Machine-learning estimates, not calculations

Within estimated HSE06, W on Hf's site next to interstitial Fe in polar orthorhombic HfO2 in Pca21 (remark: shallow levels aren't counted) is found to have a thermodynamic charge transition level (+3/+2) from the valence band of 2.68 eV.